Output of a DFT surrogate:

1. AgMg(110)–zircon-structured ZrSiO4(100) interface: ML-r2SCAN+rVV10 with HSE06 band edges barrier height Φ_Bn 1.40 eV
2. Co2Sn3 (space group #15): ML-r2SCAN enthalpy of formation 0.12 eV/atom
3. Pt4AsSi3 (space group #6): ML-r2SCAN rigidity modulus 67 GPa
4. rhombohedral CuAlO2(01-12)/SrTiO3(100) interface: ML-r2SCAN+rVV10 (remark: this method failed a lab check) work of separation per unit area 1.43 J/m²
5. InAs/MgSTe (Te fraction 0.125) heterostructure grown on GaAs(110): ML-HSE06 + SOC (remark: this method failed a lab check) CBO (second layer relative to the first layer) 1.13 eV
6. ML MoTe2 contacted by Rh(111): ML-r2SCAN+rVV10 work of adhesion W_adh for rigid separation 1.68 J/m²
7. AlGaAs (Al fraction 0.8125)/CdMgS (Cd fraction 0.8125) heterostructure grown on In0.875Al0.125As(001): ML-HSE06 + SOC (remark: this method failed a lab check) CBO (second layer relative to the first layer) -0.48 eV
8. MnInPO (space group #26): ML-r2SCAN enthalpy of formation -0.97 eV/atom
9. AuSn(10-11)/δ-Ga2O3(110) interface: ML-r2SCAN+rVV10 (remark: this method failed a lab check) work of separation per unit area 1.02 J/m²
10. Si2N2O(110)/V2B3(111) interface: ML-r2SCAN+rVV10 (remark: this method failed a lab check) work of separation per unit area 2.25 J/m²
11. amorphous Si95La5 oxynitride with 36% N: an ML model of a learned potential ρ 2.83 g/cm3
12. ScRu2Pt (space group Fm-3m), (210) surface: ML-r2SCAN work function φ 4.03 eV
13. interface between ScSe and AlP(110): ML-r2SCAN with HSE06 band edges (remark: this method failed a lab check) barrier height Φ_Bn 0.73 eV
14. Cd4ZnTe5 (space group #82): ML-r2SCAN+rVV10 (remark: without LO-TO splitting) maximum zone-center phonon frequency (no LO-TO splitting) 171 cm^-1
15. Ti6Ir5Au2 (space group #47): ML-r2SCAN plasma frequency 3.65 eV
16. interface between TaCr2 and Ge(111): ML-r2SCAN specific interfacial energy 0.95 J/m²
17. interface between LuSi and AlN(0001): ML-r2SCAN specific interfacial energy 1.83 J/m²
18. a-Al0.6Ho0.4O1.5/GaN heterojunction: ML-r2SCAN with hybrid band edges (remark: a learned potential made the glass; this method failed a lab check; 4f levels left out) CBO (insulator relative to the semiconductor) 2.03 eV
19. PdCu on CdZnTe2(110): ML-r2SCAN specific interfacial energy 0.44 J/m²
20. Co0.91Si0.09 amorphous alloy: ML-r2SCAN (remark: a learned potential made the glass; the modulus is about 15% above a fully relaxed glass's) E-modulus 162 GPa
21. amorphous Se oxynitride with 37% N: an ML model of a learned potential ρ 3.72 g/cm3
22. iron monoaluminide (FeAl) (space group #62), Al diffusion via vacancies, path: the easiest: ML-r2SCAN on a learned potential's paths activation energy for migration 0.47 eV
23. (100)-oriented Na3GdI6 surface (space group #14): ML-r2SCAN+rVV10 γ_surf 0.20 J/m²
24. NbPO4 (space group #15): ML-r2SCAN+U m_e* 1.92 m_0